Neural-network predictions for real and hypothetical materials (not simulated directly).

With ML-DD-RSH-CAM, we obtain for a tellurium vacancy (V_Te) in calcium lanthanum rubidium telluride CaLaRbTe3 (space group No. 11) (remark: further charges may be stable) a (+/0) charge transition level above the VBM of 2.25 eV.